Estimated by a model fitted to DFT

formula & functional & remark & W_sep [J/m^2] \\
\hline
Ni2Ge(001)/BaAg5(0001) interface & estimated r²SCAN+rVV10 & - & 2.4 \\
Rh2O3(010)/NaAlF4(010) interface & estimated r²SCAN+rVV10 & - & 0.4 \\
TaN(10-10) [P-6m2]/Y2Si2O7(110) interface & estimated r²SCAN+rVV10 & this method failed a lab check: work of separation & 1 \\
Pm-3m ScPt3(100) on P63/mmc LaSeF(10-12) & estimated r²SCAN+rVV10 & this method failed a lab check: work of separation & 1.7 \\